Estimated by a model fitted to DFT

We ran ML-r²SCAN+rVV10 on P-4m2 CdZnTe2(112) [zincblende (110)] on C2/m BaBiO3(111) and found that its work of separation is 0.75 J/m².
We ran ML-r²SCAN+rVV10 on CuAu(101) on Zr-ended CaZrO3(010) (orthorhombic perovskite structure) (remark: this method failed a lab check: a work of adhesion's change between two substrates) and found that its work of separation is 1.18 J/m².
When NbIr$_{3}$(110) covered by CuS$_{2}$(110) is calculated with ML-r²SCAN+rVV10, the work of separation is 4.06 J/m².
When YGe$_{3}$(010) covered by ThRh$_{3}$(110) is calculated with ML-r²SCAN+rVV10, the work of separation is 4.45 J/m².